Estimates for ideal, clean interfaces

With ML-predicted r2SCAN+rVV10, we obtain for Fd-3m YNi2(100) on Fm-3m TiC(100) a work of separation (WoS) of 2.93 J/m2.
Calculations on the NbIr3(111)/BaMoO3(111) interface with ML-predicted r2SCAN+rVV10 yield a work of separation (WoS) of 4.19 J/m2.
With ML-predicted r2SCAN+rVV10, we obtain for the TlBr(110)/NaInSe2(10-14) interface a work of separation (WoS) of 0.41 J/m2.
With ML-predicted r2SCAN+rVV10, we obtain for the PaN(100)/Au(110) interface a work of separation (WoS) of 2.57 J/m2.
Calculations on the VH2(110)/LiTa3O8(110) interface with ML-predicted r2SCAN+rVV10 (remark: this method failed a lab check: work of separation) yield a work of separation (WoS) of 1.03 J/m2.
With ML-predicted r2SCAN+rVV10, we obtain for the Re(10-10)/Cu3AsS4(010) interface (remark: this method failed a lab check: work of separation) a work of separation (WoS) of 3.28 J/m2.
With ML-predicted r2SCAN+rVV10, we obtain for the V5Si3(110)/PbTe(110) interface (remark: this method failed a lab check: work of separation) a work of separation (WoS) of 2.15 J/m2.
With ML-predicted r2SCAN+rVV10, we obtain for R-3m Pt2Te3(0001) on P4/nmm Ta2Se(001) a work of separation (WoS) of 0.39 J/m2.
With ML-predicted r2SCAN+rVV10, we obtain for the TaGe2(0001)/AcH2(111) interface a work of separation (WoS) of 2.05 J/m2.
With ML-predicted r2SCAN+rVV10, we obtain for Fm-3m Al(100) on Cmcm ZrTe5(010) a work of separation (WoS) of 0.41 J/m2.
Calculations on the AlB2-type YSi2(10-10)/WB(112) interface with ML-predicted r2SCAN+rVV10 yield a work of separation (WoS) of 2.67 J/m2.
With ML-predicted r2SCAN+rVV10, we obtain for the BaZnF4(010)/CuAlTe2(110) interface a work of separation (WoS) of 0.65 J/m2.
With ML-predicted r2SCAN+rVV10, we obtain for the SmRh(111)/TmAu(111) interface a work of separation (WoS) of 3.41 J/m2.
Calculations on the Ti(0001)/Ag(100) interface with ML-predicted r2SCAN+rVV10 yield a work of separation (WoS) of 3.14 J/m2.
With ML-predicted r2SCAN+rVV10, we obtain for the Mo(110)/ScNbO4(11-1) interface (remark: this method failed a lab check: work of separation) a work of separation (WoS) of 1.93 J/m2.
With ML-predicted r2SCAN+rVV10, we obtain for the ZrAl3(001)/NaYS2(0001) interface (remark: this method failed a lab check: work of separation) a work of separation (WoS) of 0.29 J/m2.
Calculations on the CuAl(11-2)/SrHCl(001) interface with ML-predicted r2SCAN+rVV10 (remark: this method failed a lab check: work of separation) yield a work of separation (WoS) of 0.38 J/m2.
Calculations on the Ag(110)/TbMg(100) interface with ML-predicted r2SCAN+rVV10 yield a work of separation (WoS) of 2.38 J/m2.
With ML-predicted r2SCAN+rVV10, we obtain for the Zr(0001)/ZrSi(010) interface a work of separation (WoS) of 3.54 J/m2.
Calculations on the Ni2Si(001)/W5Si3(101) interface with ML-predicted r2SCAN+rVV10 yield a work of separation (WoS) of 4.34 J/m2.
With ML-predicted r2SCAN+rVV10, we obtain for the TaNi2(001)/TiN(100) interface a work of separation (WoS) of 3.61 J/m2.
With ML-predicted r2SCAN+rVV10, we obtain for the Ni3S2(21-31)/NbB2(0001) interface a work of separation (WoS) of 3.32 J/m2.
With ML-predicted r2SCAN+rVV10, we obtain for the CdTe(100)/InSb(100) interface a work of separation (WoS) of 0.75 J/m2.
Calculations on P42/mnm GeO2(110) on Pn-3m Cu2O(110) with ML-predicted r2SCAN+rVV10 yield a work of separation (WoS) of 1.09 J/m2.
Calculations on the Pd3B(001)/Cu2GeS3(010) interface with ML-predicted r2SCAN+rVV10 (remark: this method failed a lab check: work of separation) yield a work of separation (WoS) of 1.71 J/m2.
With ML-predicted r2SCAN+rVV10, we obtain for the Pt(110)/Ti3AlN(110) interface a work of separation (WoS) of 7.53 J/m2.
Calculations on the YCu5(11-21)/Fe3C(110) interface with ML-predicted r2SCAN+rVV10 yield a work of separation (WoS) of 3.27 J/m2.
Calculations on the ZrTe5(010)/BaMg2As2(0001) interface with ML-predicted r2SCAN+rVV10 (remark: this method failed a lab check: work of separation) yield a work of separation (WoS) of 0.34 J/m2.
With ML-predicted r2SCAN+rVV10, we obtain for the LaPb3(111)/Na(110) interface a work of separation (WoS) of 0.82 J/m2.
With ML-predicted r2SCAN+rVV10, we obtain for Fm-3m PtIn2(111) on P-3m1 Sm2O2S(01-11) (remark: this method failed a lab check: work of separation) a work of separation (WoS) of 0.73 J/m2.
With ML-predicted r2SCAN+rVV10, we obtain for the ZrSiS(001)/Ba2ZnSb2(010) interface (remark: this method failed a lab check: work of separation) a work of separation (WoS) of 0.63 J/m2.
Calculations on the Nb3Al2C(100)/CaTe(100) interface with ML-predicted r2SCAN+rVV10 (remark: this method failed a lab check: work of separation) yield a work of separation (WoS) of 1.12 J/m2.